# Predictions of a model fitted to DFT for known or invented materials (not first-principles results)

With ML-r2SCAN, we obtain for the (011) surface of monoclinic Ni3RuSi4 (space group Pm, monoclinic) an adsorption energy of COOH by r2SCAN of -1.65 eV.

Calculations on the Al(Pb) defect in monoclinic PZT 80/20 (space group Cm, monoclinic) with ML-r2SCAN with HSE06 band edges (remark: further charges may be stable) yield a transition level above valence band (0/-1) of 3.70 eV.

With ML-r2SCAN, we obtain for non-crystalline Co52Fe27B21 (remark: a learned potential made the glass; the modulus is about 15% above a fully relaxed glass's) a Young's modulus of 181 GPa.

With ML-r2SCAN, we obtain for HgMnI4 (space group P-4m2) a shear modulus of 4.40 GPa.